Within ML-HSE06, Ag3NiP2O8 [C2/m, no. 12] is found to have a predicted bandgap energy of 0.10 eV.

Ag3As2Os3Pd [Fmmm, no. 69] was studied in ML-r²SCAN, where its predicted bandgap energy equals 0.00 eV.

potassium lithium oxide (KLiO) [I4/mmm, no. 139] was studied in ML-r²SCAN, where its effective mass of a hole (m*_h) equals 4.9 m_0.

Within ML-r2SCAN with HSE06's shift, a-(TiO2)0.658(Ta2O5)0.302(Nb2O5)0.04 (remark: a learned potential made the glass; this method failed a lab check) is found to have a predicted E_g (Tauc) of 4.20 eV.

the (211) intermetallic Mn3Ru5 surface [I4/mmm, no. 139] was studied in ML-r²SCAN, where its work function φ equals 4.36 eV.

magnesium molybdenum selenide (MgMo3Se4) [P-1, no. 2] was studied in ML-r2SCAN+rVV10 (remark: without LO-TO splitting), where its highest optical phonon frequency at Γ equals 330 cm^-1.

Within an ML model of the study of a defect (r2SCAN+rVV10, against HSE06's band edges), N on the Se site in ordered CdTe0.25Se0.75 [Pmm2, no. 25] (remark: further charges may be stable) is found to have a formation energy of the defect with the Fermi level at mid-gap, under growth conditions that favour it of 2.85 eV.

Within ML-r2SCAN+rVV10, the (01-11) face of mercury beryllium phosphide (HgBe2P2) [P-3m1, no. 164] is found to have a valence band maximum below the vacuum level of 4.85 eV.

a-(SrO)0.556(Al2O3)0.235(SiO2)0.21 was studied in ML-r²SCAN (remark: a learned potential made the glass), where its predicted bandgap with tail states equals 3.91 eV.

intermetallic Y2MnNiOs2 [Immm, no. 71] was studied in ML-r²SCAN, where its ω_p equals 2.93 eV.

Within ML-r²SCAN, the (01-12) ordered LaTe0.25S0.75 surface [R-3m, no. 166] is found to have a work function φ of 2.64 eV.

Within ML-r²SCAN, amorphous Si47Ta38Y15 oxide (remark: a learned potential made the glass) is found to have a ΔE_f of -3.05 eV/atom.